Crystal	Symmetry	Method	Electronic polarisability [Å³ per formula unit]
Ti3GeO7	P2_1/m	ML-HSE06 hybrid DFT	18.3
K5InN2F14	C2/m	ML-HSE06 hybrid DFT	21.0
Cr2Mo3O15	P2_12_12_1	ML-HSE06 hybrid DFT	35.2
Cu4HfTe4	P2_1	ML-HSE06 hybrid DFT	38.6
Fe2RuF12	P-1	ML-HSE06 hybrid DFT	18.2
SrNiZnF6	Imma	ML-HSE06 hybrid DFT	8.5
Ca2YBiO6	R3	ML-HSE06 hybrid DFT	16.4
Y4O3N2	Cmcm	ML-r2SCAN meta-GGA	19.3
Y2Bi4O9	C2	ML-HSE06 hybrid DFT	34.5
Na2CoCl4	P2/m	ML-r2SCAN+U and HSE06	13.5
Cu2Sc2O5	P2_1/m	ML-HSE06 hybrid DFT	13.5
Ba2MgSbAs	Cmc2_1	ML-HSE06 hybrid DFT	29.5
Na2SbPtF9	C2/c	ML-r2SCAN and r2SCAN+rVV10	12.9
K3P	P6_3/mmc	ML-HSE06 hybrid DFT	19.8
Y2GaSbO7	Imma	ML-HSE06 hybrid DFT	15.3
Mg2NiNb2O8	C2/c	ML-HSE06 hybrid DFT	17.1